Approximate values: calculated results with some random noise added.

What does approximate r2SCAN+rVV10 with HSE06 band edges give for the VBM of KAuO2 relative to CdS of an orthorhombic KAuO2(010)/cubic CdS(100) heterostructure? about -0.10 eV.
The entry for F-43m GaP(111)B on R-3m Bi2Te3(0001) records the approximate r2SCAN+rVV10 with HSE06 band edges VBM of GaP relative to Bi2Te3 as 1.0 eV.
For a hexagonal MoTe2(0001)/rhombohedral Sr3P2O8(0001) heterostructure, we find the approximate r2SCAN+rVV10 with HSE06 band edges VBM of MoTe2 relative to Sr3P2O8 to be about 1.17 eV.
With approximate r2SCAN+rVV10 with HSE06 band edges, the VBM of HfO2 relative to InGaN2 for a tetragonal HfO2(001)/orthorhombic InGaN2(100) [wurtzite (11-20)] heterostructure is -2.42 eV.
If approximate r2SCAN+rVV10 with HSE06 band edges is used for a tetragonal TeO2(100)/rhombohedral RbDyS2(11-20) heterostructure (remark: 4f levels left out), the resulting VBM of TeO2 relative to RbDyS2 is about -0.57 eV.
Turning to an orthorhombic Cu2CdSiSe4(010)/hexagonal CdS(10-10) heterostructure, the approximate r2SCAN+rVV10 with HSE06 band edges VBM of Cu2CdSiSe4 relative to CdS amounts to about 0.97 eV.
Q: What is the approximate r2SCAN+rVV10 with HSE06 band edges VBM of CuBSe2 relative to ScBO3 for I-42d CuBSe2(110) on R-3c ScBO3(10-14)? A: 3.3 eV.
